Rough figures, taken from calculations and perturbed at random

crystal, space group, case, theory, remark, result
baddeleyite-type hafnium dioxide, -, oxygen–hafnium divacancy (V_O–V_Hf), approximate HSE06 hybrid DFT, v_Hf–v_O(-4) may not be converged; v_Hf–v_O(-5) may not be converged; at or just beyond a band edge in HSE06, charge-state transition level (4-/5-) referenced to the VBM 5.92 eV
4H-silicon carbide, -, "nitrogen–vacancy pair moving on the carbon sublattice, -1 charge state", approximate r2SCAN meta-GGA, -, E_mig within the (0 0 1) plane 4.22 eV
ordered Hf0.5Zr0.5O2, "Pc, No. 7", "lanthanum–aluminum complex (La_Hf–Al_Zr), alloy with ordered site occupancy", approximate HSE06 hybrid DFT, the host may rearrange around Al_Zr–La_Hf(+2); the host may rearrange around Al_Zr–La_Hf(+1), charge-state transition level (2+/+) referenced to the VBM 0.33 eV
wurtzite ZnO, P63mc, Ga on Zn's site next to a vacancy of O, approximate HSE06 hybrid DFT, -, binding energy (isolated defects minus complex) for neutral pair from neutral constituents -0.46 eV